Surrogate-model predictions

[surrogate HSE06] monoclinic hafnium dioxide, Sr atom occupying a Hf lattice site paired with a Mo atom occupying a Hf lattice site: binding energy (positive if they attract) (Mo_Hf(-1) + Sr_Hf(-2) → Mo_Hf–Sr_Hf(-3)) = -0.34 eV
[estimated HSE06] 4H-silicon carbide, S atom occupying a C lattice site paired with an As atom occupying a Si lattice site: binding energy (positive if they attract) (As_Si(+1) + S_C(+1) → As_Si–S_C(+2)) = -0.21 eV
[surrogate HSE06] baddeleyite (zirconium oxide), Ga atom occupying a Zr lattice site paired with an As atom occupying an O lattice site (remark: shallow levels aren't counted): transition level above valence band (+6/+4) = 0.84 eV
[ML-predicted r2SCAN] gallium(III) nitride (GaN), Si_i migration, neutral charge state: migration barrier = 1.19 eV
[ML-predicted HSE06] aluminium oxide (Al2O3) (C2/m, no. 12), Co_i migration, θ-phase, 3+ charge state: migration barrier = 1.36 eV
[ML-HSE06] h-boron nitride, W atom occupying a B lattice site paired with a Ta atom occupying a B lattice site: binding energy (positive if they attract) (Ta_B(0) + W_B(-1) → Ta_B–W_B(-1)) = 1.99 eV